Estimates, from a fitted model

# ML-estimated forbidden gap [eV]; ML-estimated thermal conductivity k [W/(m K)]
S3 Tb1: 2.0, 3.15
TeI3.84Br0.16: 1.4, 0.450
Bi2 Mg1 Na6 (P-62m, No. 189): 0.23, 1.13
SnSe0.99I0.01 (Pnma, No. 62): 0.9, 1.49
Al2 Ga1 Sb3: 1.3, 16.3
Al2 Ba1 Ge1 Te6: 1.2, 0.60
Ca0.98Cd0.02S: 4.5, 11.4
Si0.97Ge0.03: 1.1, 48.5
Ti0.01Ge0.99Ag6SeO8: 1.5, 1.13
La2InAs3: 0.39, 1.41
K2ZnH4(SO5)2: 6.5, 1.10
Cd1 Na2 S6 Si2: 3.3, 1.21
In0.9Ga0.1As: 0.48, 8.8
Ge2CdSnTe4: 0.58, 0.65
CsCa0.99Tm0.01I3: 5.1, 0.57
Al0.03Ga1.97O3: 5.0, 10.2